| Formula | Space group | Functional | Estimated smallest direct band-gap energy Eg,dir [eV] |
|---|---|---|---|
| CsTlSnF6 | P312 | ML-r²SCAN | 4.93 |
| orthorhombic LuAl5O9 | Fdd2 | ML-GW (G0W0 from r2SCAN) | 7.80 |
| monoclinic RbCs2InBr4 | P2/m | ML-r2SCAN+rVV10 | 3.48 |
| LiVO3 | R-3 | ML-HSE | 4.06 |
| cubic CsNiH3 | Pm-3m | ML-r²SCAN | 1.45 |
| rhombohedral Re4Pb3O10F14 | R3m | ML-r2SCAN+rVV10 | 3.41 |
| monoclinic Ra7Sr7Mg2Cr2S19 | P21 | ML-r2SCAN+rVV10 | 1.47 |
| orthorhombic KScBi | Pbca | ML-r²SCAN | 0.51 |
| orthorhombic KB3C2H12 | Cmcm | ML-r²SCAN | 6.48 |
| AgMg2AlTe4 | Pmn21 | ML-HSE06+D3 | 2.79 |
| triclinic C15H16ClNO2S | P-1 | ML-r2SCAN+rVV10 | 3.70 |
| cubic CsTlGe2Mo3O12 | P213 | ML-r2SCAN+U | 3.42 |
| monoclinic CoSbF6 | C2/c | ML-r2SCAN+U | 2.46 |
| IrV3O9 | Cc | ML-HSE | 1.76 |
| tetragonal HfSnO4 | P-421m | ML-r²SCAN | 3.27 |
| orthorhombic Na2CaWO4 | Pmn21 | ML-r²SCAN | 1.38 |